Estimates, from a fitted model

For each compound: ML-estimated Debye temperature [K]; ML-estimated mean atomic volume [Å³]; ML-estimated nanoindentation hardness [gigapascals]; ML-estimated linear coefficient of thermal expansion [10⁻⁶/K]
Yb6RuO12 is 374 12.6 10 8.6
Cl9V2 is 168 26 1.0 29.1
CePd4Sb12 is 216 25 4.0 13.1
HNbTaN3 is 566 9.6 22 8.2
Fe7Zr3 is 429 14.6 8 9.9
GdTc2 [P63/mmc] is 236 18.6 4.5 7.4
elemental fluorine is 157 15.2 0.52 44.1
Fe3Si2Y is 498 14.3 11 11.5
Be3Fe2O18Si6 is 686 11.3 12 2.3
ErGeIr is 290 18.2 5.9 10.4
Ca3LaO12Ru4 is 478 11.7 12 9.9
BiCdLi [P4/nmm] is 185 25 1.3 18.1
Mo0.61Ta0.39Pt2 is 308 15.2 4.0 8.1
InAu2 is 157 18.6 1.8 20.7
As3Cr2Sc is 369 16.6 5.3 12.2
Ta0.6Fe1.4P is 462 12.1 12 9.9
AgCeP2H2CO7 is 329 12.5 4.7 12.2
GaSn2V5 is 382 15.8 5.9 11.0
EuSb2Pt2 is 167 22 3.6 13.3
selenium disulphide is 164 26 0.57 31.3
BrHo4Ir [F-43m] is 185 26 2.8 13.6
In0.81Hg0.19 is 103 26 0.37 29.8
Zn0.32Fe0.68Se is 225 22 1.8 10.8
HfNb2Fe is 299 17.2 6.4 8.3
FeOZn [F-43m] is 388 11.4 5.3 12.9
Al3CeGa2 is 352 20 4.6 13.9
Hf2N3Nb is 487 11.2 20 8.1
HoSiTa is 283 19.7 7.0 8.8
CeCoIn is 230 21 5.0 14.1
Fe0.74Ni0.26B is 696 8.1 15 10.4
LuNRu2Si is 337 13.9 10 8.1
Nb0.95Hf0.05 is 262 18.3 1.5 7.5